Estimated by a model fitted to DFT

Q: What does ML-predicted r2SCAN+rVV10 give for Fm-3m Au (100)/P-3m1 SrZn2P2 (0001) (remark: this method failed a lab check: work of separation)?
A: The work of separation W_sep is 1.51 J/m².

Task: estimate the ML-predicted r2SCAN+rVV10 result for I4/mmm ZrAl3 (101)/I4/mmm Tb2O2Te (103) (remark: this method failed a lab check: work of separation).
Answer: work of separation W_sep 1.78 J/m²

Task: estimate the ML-predicted r2SCAN+rVV10 result for P6_3/mcm Hf5Al3N (10-10)/Cmce CoGe2 (201).
Answer: work of separation W_sep 3.09 J/m²

Task: estimate the ML-predicted r2SCAN+rVV10 result for Fm-3m KI (110)/P4/nmm LaOBr (001).
Answer: work of separation W_sep 0.19 J/m²

Task: estimate the ML-predicted r2SCAN+rVV10 result for P4/mmm NbRu(101) on Fm-3m LuN(100) (remark: this method failed a lab check: work of separation).
Answer: work of separation W_sep 2.31 J/m²

Q: What does ML-predicted r2SCAN+rVV10 give for P4/mmm TaRu (110)/Pmmn Ag3Sn (001)?
A: The work of separation W_sep is 2.93 J/m².

Q: What does ML-predicted r2SCAN+rVV10 give for Pm-3m Ba3SnO (110)/P6_3/mmc Er (0001)?
A: The work of separation W_sep is 0.95 J/m².

Task: estimate the ML-predicted r2SCAN+rVV10 result for Fm-3m NbN (100)/I4/mcm RbN3 (001) (remark: this method failed a lab check: work of separation).
Answer: work of separation W_sep 0.71 J/m²

Task: estimate the ML-predicted r2SCAN+rVV10 result for Ca(111) on CoSi2(111) (fluorite structure) (remark: this method has passed no lab check, and failed one on pairs that react).
Answer: work of separation W_sep 2.88 J/m²

Q: What does ML-predicted r2SCAN+rVV10 give for P6/mmm YGa2 (0001)/Fm-3m Pt (100)?
A: The work of separation W_sep is 4.84 J/m².

Q: What does ML-predicted r2SCAN+rVV10 give for Fm-3m ZrC (100)/Immm V3B4 (001)?
A: The work of separation W_sep is 3.8 J/m².

Q: What does ML-predicted r2SCAN+rVV10 give for Fm-3m Au (110)/Pm-3m MgAu (111)?
A: The work of separation W_sep is 2.77 J/m².